# Values estimated by a neural network for possibly hypothetical materials (not calculations)

ML-DFT-r2SCAN gives MgZrN₂ in I4₁/amd a static dielectric constant ε0 of 53.3.
ML-r²SCAN and r²SCAN+rVV10 predicts that Mn4Zn4CdS9 in I-4 has a static dielectric constant ε0 of 8.3.
ML-B3LYP predicts that PbSi₂O₆ in Pba2 has a static dielectric constant ε0 of 8.1.
ML-DFT-r2SCAN gives Rb₂PbO₃ in P3̄m1 a static dielectric constant ε0 of 12.2.
ML-PBEsol+U predicts that Bi₂NiO₄ in Cmce has a static dielectric constant ε0 of 47.4.
ML-r²SCAN+U, with HSE06's ε∞ gives Zn₅O₂(AsO₄)₂ in P1̄ a static dielectric constant ε0 of 11.3.
ML-DFT-r2SCAN predicts that Co₃IrO₆ in R3 has a static dielectric constant ε0 of 14.5.
ML-DFT-r2SCAN predicts that ordered Mg₀.₅Zn₀.₅O in P4̄m2 has a static dielectric constant ε0 of 7.1.
ML-DFT-HSE06 gives AsO2 in P21/m a static dielectric constant ε0 of 9.3.
ML-r²SCANh predicts that AgCuZrTe₃ in C2/m has a static dielectric constant ε0 of 20.7.
ML-r²SCAN and HSE06 gives Ba₄CuCr₅O₁₅Cl in P4 a static dielectric constant ε0 of 13.4.
ML-DFT-r2SCAN predicts that PbSc₄Hf₂O₁₂ in P1̄ has a static dielectric constant ε0 of 22.6.